Approximate values from a learned model for possibly hypothetical materials (not simulated directly)

Calculations on the orthorhombic Ba6Sr2CaCu21B19(100) surface (Amm2) with ML-RPBE yield a CO adsorption energy (RPBE) of -1.07 eV.